Machine-learning estimates, not calculations

[estimated HSE06] polar orthorhombic HfO2, Cu interstitial paired with an empty O lattice site at nearest-neighbour distance: binding energy, neutral complex from neutral partners = 1.63 eV
[surrogate HSE06] 3C-SiC in F-43m, Ag at a C site next to a missing Si atom (remark: shallow levels aren't counted): +2/+1 thermodynamic level below the CBM = 2.2 eV